Machine-learning estimates, not calculations

Task: estimate the ML-predicted HSE06 hybrid DFT result for the complex formed by In incorporated on the C sublattice and an interstitial vanadium atom in 4H-CSi (space group P6$_{3}$mc, No. 186).
Answer: E$_{b}$ (positive = bound) for $\mathrm{In_{C}}^{×}$ + $\mathrm{vanadium_{i}}^{••}$ -> ($\mathrm{In_{C}}$–$\mathrm{vanadium_{i}}$)$^{••}$ 1.69 eV